Estimated by a model fitted to DFT

compound, space group, system, method, remark, result
gallium(III) antimonide, -, complex formed by a Si-on-Ga substitution and a Zr-on-Ga substitution, surrogate HSE06, -, binding energy (positive if they attract) (Fermi level at the valence band's top) -0.19 eV
monoclinic gallia, -, complex formed by an I-on-O substitution and the Co interstitial, surrogate HSE06, -, binding energy (positive if they attract) (Fermi level at mid-gap) -0.89 eV
anatase TiO2, I41/amd, Ba on Ti's site next to Nb on Ti's site, estimated HSE06, shallow levels aren't counted, transition level above valence band (+1/-1) 1.51 eV
ZrO2, P42/nmc, "Sn migration by the vacancy mechanism, tetragonal, on Zr's site, paired with a vacancy of Zr, charge -4", ML-estimated r2SCAN, -, migration barrier 2.96 eV
elemental silicon, -, "Zr diffusing interstitially, 1+ charge state", ML-r2SCAN, -, migration barrier 2.41 eV
zircon-type hafnium orthosilicate, -, "Ni diffusing interstitially, 1+ charge state", ML-r2SCAN, -, migration barrier 0.47 eV
rutile SnO2, P42/mnm, Ca on Sn's site next to N on O's site, ML-HSE06, -, binding energy (positive if they attract) (Ca_Sn(-1) + N_O(+2) → Ca_Sn–N_O(+1)) 3.29 eV
hexagonal lanthanum(III) oxide, #164, complex formed by a Ca-on-La substitution and a N-on-O substitution, ML-predicted HSE06, shallow levels aren't counted, transition level above valence band (+2/+1) 1.94 eV
4H-carborundum, -, complex formed by the C self-interstitial and the Na interstitial, ML-predicted HSE06, shallow levels aren't counted, transition level below conduction band (0/-1) 1.03 eV
cubic yttrium(III) oxide, #206, complex formed by an Ag-on-Y substitution and a Sn-on-Y substitution, ML-estimated HSE06, -, binding energy (positive if they attract) (Ag_Y(-1) + Sn_Y(+1) → Ag_Y–Sn_Y(0)) 0.62 eV
magnesia, -, complex formed by a Cd-on-Mg substitution and the Cl interstitial, ML-HSE06, -, binding energy (positive if they attract) (Fermi level at the valence band's top) -0.32 eV
alpha-aluminium oxide, #167, complex formed by a Ti-on-Al substitution and a W-on-Al substitution, ML-estimated HSE06, -, binding energy (positive if they attract) (Fermi level at the valence band's top) -1.26 eV